crystal, space group, system, functional, remark, result
"In0.1875Al0.125Ga0.6875N/InAlN (In fraction 0.125) heterojunction, strained to ZnO (10−10)", -, -, ML-HSE06 + SOC, this method failed a lab check, electron barrier from the first layer into the second 0.9 eV
Al3O4F, Cc, -, ML-DFT (r2SCAN), -, static permittivity 9
ZrN(100) on top of TaMoN(001), -, -, ML-r²SCAN+rVV10, this method failed a lab check, work of separation 2.5 J/m²
HgCd4S5, R3m, "neutral S vacancy, S-rich", ML-r²SCAN+rVV10, -, defect formation energy 1.7 eV
Zr2NbGe, P4/mmm, (110) facet, ML-RPBE, -, adsorption energy of H by RPBE -1.0 eV
LiF(100) on top of CaCl2(010), -, -, ML-r²SCAN+rVV10, this method failed a lab check, work of separation 0.2 J/m²
In2HfO5, Cmcm, -, ML-DFT (r2SCAN), without LO-TO splitting, top optical phonon 744 cm⁻¹
Sc2Se2S, Immm, -, ML-DFT (r2SCAN), -, predicted band gap 1.0 eV
"amorphous SiO2/HfO2 with an oxide layer of 50% Sc and 50% Cs, at 3.6×10¹⁴ cations/cm²", -, -, ML-DFT (r2SCAN), a learned potential made the glass; this method failed a lab check; the HfO2 is largely crystalline, threshold shift -1.08 V
AgBiPS2, Cmc21, -, ML-DFT (r2SCAN), -, electronic permittivity by r2SCAN 11
SiSe2, Ibam, N on Se's site, ML-DD-RSH-CAM, further charges may be stable, transition level above valence band (0/-1) 1.4 eV
TlAl3P4, P-43m, -, ML-hybrid DFT (HSE06), -, predicted band gap 2.0 eV
Sr2VN3, C2/c, Ti(V), ML-DD-RSH-CAM, further charges may be stable, transition level above valence band (+1/0) 0.5 eV
Co2GeZnGa2, P-3m1, -, ML-DFT (r2SCAN), -, shear modulus 55 GPa
amorphous SiO2/HfO2 with an oxide layer of 75% C and 25% Ce, -, -, ML-DFT (r2SCAN), a learned potential made the glass; this method failed a lab check; the HfO2 is largely crystalline, threshold shift -0.66 V
LiTi2CO2, P63/mmc, (10-12) facet, ML-DFT (r2SCAN), -, work function 3.3 eV
PtAu5Zn6, Immm, -, ML-DFT (r2SCAN), -, bulk modulus 144 GPa
amorphous Hf90Ni10 oxynitride with 12% N, -, -, ML-r²SCAN with HSE06's shift, a learned potential made the glass; this method failed a lab check, predicted Tauc gap 4.1 eV
Zr3Cr4Ti2Si2, Immm, -, ML-DFT (r2SCAN), -, bulk modulus 108 GPa
a-S29Sb43Te28, -, -, ML-r²SCAN+rVV10, a learned potential made the glass, Young's modulus 21 GPa
"a-Al2O3 covered by largely disordered CdTa, interfacial oxygen 2 nm⁻²", -, -, ML-DFT (r2SCAN), a learned potential made the glass; this method failed a lab check, effective work function 3.9 eV
monolayer BiOBr on PdBi2, -, -, ML-r²SCAN+rVV10, -, unrelaxed work of separation 0.3 J/m²
"CdTe/HgMgTe (Hg fraction 0.6875) heterojunction, strained to CdTe (110)", -, -, ML-HSE06 + SOC, this method failed a lab check, hole barrier from the first layer into the second -0.2 eV
Mo2PdSn, Fm-3m, -, ML-r²SCAN+rVV10, -, energy of formation 0.1 eV per atom
SrHfRe3MoN7, Immm, -, ML-DFT (r2SCAN), -, predicted band gap 0.0 eV
Sr2HfO4, P63/m, -, ML-hybrid DFT (HSE06), -, static permittivity 14
TmPdP, Pnma, (210) facet, ML-r²SCAN+rVV10, -, surface energy 1.4 J/m²
Ir(001) deposited on NaF(110), -, -, ML-r²SCAN+rVV10, this method failed a lab check, work of separation 0.7 J/m²
ordered Cs1.5Rb0.5Po, P-4m2, (113) facet, ML-DFT (r2SCAN), -, ionization potential 3.0 eV
Ra7Ga(BO3)6, Pmc21, -, ML-DFT (r2SCAN), without LO-TO splitting, top optical phonon 1322 cm⁻¹
ZnSnO2, Pca21, -, ML-r²SCANh, without LO-TO splitting, top optical phonon 647 cm⁻¹
Ca4O3S, P4/mmm, -, ML-r²SCAN+rVV10, -, shear modulus 62 GPa